Machine-learning estimates, not calculations

ML-predicted HSE06 gives a nearest-neighbor Y_Mg–N_O pair in B1 magnesia (remark: shallow levels aren't counted) an ε(+2/+1) − E_v of 0.5 eV.
surrogate HSE06 predicts that S on O's site next to interstitial Na in rutile SnO2 (space group P42/mnm) (remark: shallow levels aren't counted) has an ε(+7/+5) − E_v of 0.32 eV.